Estimated by a model fitted to DFT

monoclinic ZrO2, Ga_Zr-P_Zr pair by surrogate HSE06 (remark: shallow levels aren't counted) → transition level above valence band (0/-2) 4.33 eV
Si (space group Fd-3m), Re_Si with a neighbouring V_Si [0], diamond-cubic by ML-r2SCAN → kinetic barrier to long-range diffusion 1.84 eV
monoclinic HfO2, Al_Hf-B_Hf pair by surrogate HSE06 → complex binding energy with E_F at mid-gap 0.32 eV
alpha-Al2O3, complex of C at an O site and a Cu atom at an interstitial site by estimated HSE06 → energy released by the reaction C_O(-1) + Cu_i(+1) → C_O–Cu_i(0) 1.69 eV
3C-SiC, first-neighbour pair formed by N at a site normally held by C and Se occupying one Si site by ML-estimated HSE06 (remark: shallow levels aren't counted) → +1/0 level, VBM-referenced 1.86 eV
hexagonal BN, As on N's site next to interstitial Fe by ML-predicted HSE06 → binding energy (positive if they attract) (As_N(0) + Fe_i(+1) → As_N–Fe_i(+1)) 0.69 eV
wurtzite GaN, Co at an interstitial site with the Nb_Ga substitutional defect as its nearest neighbour by surrogate HSE06 (remark: shallow levels aren't counted) → +4/+3 level relative to the VBM 0.61 eV
wurtzite AlN, Mg on Al's site next to interstitial Cl by ML-predicted HSE06 (remark: shallow levels aren't counted) → distance of the -1/-2 level below the conduction band 1.79 eV
sphalerite ZnSe, Ga on Zn's site next to Sb on Zn's site by surrogate HSE06 → defect-pair binding energy for Ga_Zn(+1) + Sb_Zn(0) → Ga_Zn–Sb_Zn(+1) 0.16 eV
monoclinic Ga2O3, copper at a gallium site next to hafnium in place of one gallium atom by ML-predicted HSE06 (remark: shallow levels aren't counted) → location of ε(0/-1) above the valence band edge 2.38 eV
HfZrO4 (space group Pc), Be replacing a Hf atom paired with Na substituting for Hf, an ordered alloy by ML-HSE06 (remark: shallow levels aren't counted) → ε(-2/-3) measured down from the conduction band edge 3.85 eV
quartz-type GeO2, complex of O at a Ge site and interstitial Na by surrogate HSE06 → association energy for O_Ge(-2) + Na_i(+1) → O_Ge–Na_i(-1) 3.36 eV
wurtzite ZnO (space group P63mc), molybdenum atom occupying a zinc site paired with a V_Zn vacancy by ML-HSE06 → binding energy in the neutral charge state 4.74 eV
cubic diamond (C), Mn_C-C_i pair by ML-HSE06 (remark: shallow levels aren't counted) → +1/0 ionization level above the VBM 2.26 eV
quartz (SiO2) (space group P3221), one Li atom in an interstitial position and the Ca_Si substitutional defect side by side by surrogate HSE06 → charge-conserving binding energy for Ca_Si(-2) + Li_i(+1) → Ca_Si–Li_i(-1) 2.81 eV
rutile TiO2 (space group P42/mnm), nearest-neighbour pair of a single Sr atom replacing Ti and the Sr_Ti substitutional defect by ML-estimated HSE06 → binding energy (positive if they attract) (between neutral defects) 0.75 eV